Machine-learning estimates, not calculations

ferroelectric orthorhombic hafnium(IV) oxide, C_Hf–Liᵢ complex | ML-DFT-HSE06 | complex binding energy (Fermi energy at the conduction band edge, positive means attraction): 2.41 eV
rutile tin(IV) oxide (P4₂/mnm), Si_O–Te_O complex | ML-predicted DFT-HSE06 | complex binding energy (neutral pair from neutral constituents, positive means attraction): 1.27 eV
h-boron nitride, Cᵢ–Naᵢ complex | ML-estimated DFT-HSE06 | complex binding energy (neutral pair from neutral constituents, positive means attraction): 3.52 eV
4H-SiC (P63mc), P on Si's site next to Sb on Si's site | estimated DFT-HSE06 | complex binding energy (neutral pair from neutral constituents, positive means attraction): 0.15 eV
hexagonal lanthanum sesquioxide, Fe_La–Hᵢ complex | estimated DFT-HSE06 | complex binding energy ((Fe_La–Hᵢ)•• from Fe_La• + Hᵢ•, positive means attraction): 0.44 eV
α-quartz silicon(IV) oxide, Hᵢ–Liᵢ complex | ML-estimated DFT-HSE06 | complex binding energy ((Hᵢ–Liᵢ)× from Hᵢ′ + Liᵢ•, positive means attraction): 1.91 eV
corundum (aluminum(III) oxide), Br_O–Zn_Al complex | surrogate DFT-HSE06 | complex binding energy (neutral pair from neutral constituents, positive means attraction): 7.81 eV
rhombohedral lanthanum aluminium oxide, V_Al–V_Al complex | estimated DFT-HSE06 | complex binding energy (neutral pair from neutral constituents, positive means attraction): 1.1 eV
cuprite (red copper oxide), Ti_Cu–V_Cu complex | ML-DFT-HSE06 | complex binding energy (neutral pair from neutral constituents, positive means attraction): 2.33 eV
diamond cubic elemental silicon (Fd3̄m), Coᵢ–Coᵢ complex | ML-DFT-HSE06 | complex binding energy ((Coᵢ–Coᵢ)•• from Coᵢ• + Coᵢ•, positive means attraction): -0.26 eV
beta-gallium sesquioxide, Te_O–Hᵢ complex | ML-estimated DFT-HSE06 | complex binding energy (neutral pair from neutral constituents, positive means attraction): 0.13 eV
monoclinic ZrO2 (P21/c), Hf on Zr's site next to W on Zr's site | surrogate DFT-HSE06 | complex binding energy (Fermi level at the host's own trapped hole's level, positive means attraction): 0.05 eV
β-trisilicon tetranitride, Be_Si–Liᵢ complex | ML-DFT-HSE06 | complex binding energy (neutral pair from neutral constituents, positive means attraction): 5.86 eV
wurtzite beryllium monoxide, S_O–Ta_Be complex | ML-DFT-HSE06 | complex binding energy ((S_O–Ta_Be)′′ from S_O× + Ta_Be′′, positive means attraction): 1.18 eV
zinc-blende GeSi, B_Si–Geᵢ complex, ordered alloy | ML-DFT-HSE06 | complex binding energy ((B_Si–Geᵢ)• from B_Si′ + Geᵢ••, positive means attraction): 1.27 eV
α-gallium mononitride, Be_Ga–Oᵢ complex | surrogate DFT-HSE06 | complex binding energy (Fermi energy at the conduction band edge, positive means attraction): -0.44 eV
alpha-quartz germanium(IV) oxide, C_O–P_O complex | ML-predicted DFT-HSE06 | complex binding energy ((C_O–P_O)••• from C_O•• + P_O•, positive means attraction): 1.64 eV
monoclinic hafnium zirconate (Pc), Ga_O–Mnᵢ complex, ordered alloy | ML-estimated DFT-HSE06 | complex binding energy ((Ga_O–Mnᵢ)′ from Ga_O′ + Mnᵢ×, positive means attraction): 1.11 eV
bixbyite diindium trioxide, Be_In–C_O complex | estimated DFT-HSE06 | complex binding energy (neutral pair from neutral constituents, positive means attraction): 3.78 eV
tungstenite (tungsten(IV) sulfide) (P6₃/mmc), C_S–F_S complex | estimated DFT-HSE06 | complex binding energy ((C_S–F_S)× from C_S′ + F_S•, positive means attraction): 0.8 eV
2H-MoS2 (P63/mmc), As on Mo's site next to Mg on Mo's site | surrogate DFT-HSE06 | complex binding energy ((As_Mo–Mg_Mo)′′ from As_Mo′ + Mg_Mo′, positive means attraction): 0.54 eV
cubic carbon (Fd3̄m), Mnᵢ–Niᵢ complex | ML-DFT-HSE06 | complex binding energy ((Mnᵢ–Niᵢ)′ from Mnᵢ× + Niᵢ′, positive means attraction): 2.55 eV
wurtzite aluminium nitride (P6₃mc), V_Al–Niᵢ complex | ML-estimated DFT-HSE06 | complex binding energy ((V_Al–Niᵢ)′ from V_Al′′ + Niᵢ•, positive means attraction): 4.08 eV
InGaZnO4 (P2/m), Li on Zn's site next to Lu on In's site, an ordered alloy | ML-predicted DFT-HSE06 | complex binding energy ((Li_Zn–Lu_In)′ from Li_Zn′ + Lu_In×, positive means attraction): 0.05 eV
zinc-blende InP (F-43m), Sn on In's site next to interstitial Cl | surrogate DFT-HSE06 | complex binding energy ((Sn_In–Clᵢ)× from Sn_In• + Clᵢ′, positive means attraction): 0.48 eV
CuAu-I ordered As₂GaIn (P4̄m2), Be_In–P_Ga complex, ordered alloy | surrogate DFT-HSE06 | complex binding energy ((Be_In–P_Ga)• from Be_In′ + P_Ga••, positive means attraction): 0.45 eV
sinoite (disilicon dinitride oxide), Liᵢ–Naᵢ complex | estimated DFT-HSE06 | complex binding energy (Fermi energy at mid-gap, positive means attraction): -0.61 eV